crystal	symmetry	functional	result
Ni$_5$Cr$_2$Ti$_2$HfO$_{14}$	C2	ML-r2SCAN+U and HSE06	electronic permittivity 4.9
ordered Zn$_{2.625}$Cd$_{0.375}$PBr$_3$	R-3c	ML-r2SCANh	electronic permittivity 4.3
UAgSmO$_5$	R3m	ML-HSE06	electronic permittivity 4.4
C$_6$H$_{18}$B$_{10}$O$_2$	P-1	ML-r2SCAN	electronic permittivity by r2SCAN 2.6
ZrRuTe	F-43m	ML-r2SCAN	electronic permittivity by r2SCAN 16
TaRb$_3$S$_4$	Pnma	ML-r2SCAN and r2SCAN+rVV10	electronic permittivity 3.5
YAl$_3$B$_4$O$_{12}$	R32	ML-r2SCAN	electronic permittivity 3.1
BaGeOF$_4$	P-4	ML-r2SCAN	electronic permittivity by r2SCAN 2.5
AlCoLa$_2$O$_6$	R-3	ML-r2SCAN+U	electronic permittivity 5.2
C16H12N3O4Re	Cc	ML-r2SCANh	electronic permittivity 3.0
TaK$_2$F$_6$	C2/m	ML-HSE06	electronic permittivity 2.1
Li3AlN2	Ibam	ML-r2SCAN	electronic permittivity by r2SCAN 4.2
BiAl3As2Se2	P-4m2	ML-r2SCAN	electronic permittivity by r2SCAN 8
SnCuZnMnF$_9$	P3	ML-r2SCAN	electronic permittivity 3.1
YCu$_2$SiS$_4$	P3$_1$21	ML-r2SCANh	electronic permittivity 6.8
CsKPbTiO4	P-1	ML-r2SCAN	electronic permittivity by r2SCAN 3.3
MgSrO$_2$	P3$_1$21	ML-r2SCAN	electronic permittivity by r2SCAN 3.1
RhAl$_{15}$Ge$_{16}$O$_{48}$	P312	ML-r2SCAN0	electronic permittivity 3.2
Co$_3$Rb$_2$Se$_4$	I4/m	ML-r2SCAN	electronic permittivity by r2SCAN 6.7
double perovskite PtNiLa$_2$O$_6$	-	ML-r2SCAN	electronic permittivity by r2SCAN 6.1
Mg$_3$CaFr$_6$Cl$_{14}$	I4/mcm	ML-r2SCAN and r2SCAN+rVV10	electronic permittivity 2.8
MgBe9Ga2GeN10	P21	ML-r2SCAN	electronic permittivity by r2SCAN 4.6
K2PbIn2O6	C2/m	ML-HSE06	electronic permittivity 3.4
PtCu$_2$Gd$_2$SrBa$_2$O$_{10}$	C2/m	ML-HSE06	electronic permittivity 4.5
Cs$_4$O$_3$SeS$_2$	Pm	ML-r2SCAN	electronic permittivity by r2SCAN 3.0
PdGeS$_3$	C2/m	ML-HSE06	electronic permittivity 6.4
Sc$_3$FeO$_6$	Pcca	ML-r2SCAN+U and HSE06	electronic permittivity 4.3
Sr$_2$AsI	R-3m	ML-HSE06	electronic permittivity 5.2
LaSb$_2$N$_3$	I-4	ML-HSE06	electronic permittivity 8
Ca$_7$S$_4$O$_{19}$	C2/m	ML-r2SCANh	electronic permittivity 2.8
Cs$_2$O$_2$	Immm	ML-HSE06	electronic permittivity 2.8
MnLa$_2$BaS$_5$	I4/mcm	ML-r2SCAN	electronic permittivity by r2SCAN 6.5